Estimates from a network trained on simulations for materials that may not exist (not calculations):

According to ML-RPBE, the (01-12) TiTa5B12 surface [R-3m, No. 166] has an Ead of O using RPBE of -1.5 eV.
According to an ML model of the study of adsorption in HSE06+D4 (starting from r²SCAN's structures), the (01-18) NaAc3Pt8 surface [R3m, No. 160] has an OH adsorption energy (HSE06+D4) of -1.6 eV.
At the ML-DFT (r2SCAN) level, the (201) Y5Zn4In surface [P4/mmm, No. 123] shows a r2SCAN Ead(H2O) of -1.0 eV.
At the ML-RPBE level, the (001) surface of Ti11Ru11Al20S2 [P-4m2] shows an Ead of H using RPBE of -0.2 eV.
According to an ML model of the study of adsorption in HSE06+D4 (starting from r²SCAN+rVV10's structures), the (010) Al4AsP3 surface [Amm2, No. 38] has a ΔE_O* (HSE06+D4) of 0.3 eV.
According to ML-DFT (r2SCAN), the (010) CoAu3 surface [P21/c, No. 14] has a fluorine adsorption energy calculated with the r²SCAN functional of 0.5 eV.
At the ML model of the study of adsorption in HSE06+D4 (starting from r²SCAN's structures) level, the (130) HgGaAlS4 surface [I-4, No. 82] shows a ΔE_H* (HSE06+D4) of 0.3 eV.
According to ML-RPBE, the (101) PdAu surface [P4/mmm, No. 123] has an Ead of S using RPBE of -0.7 eV.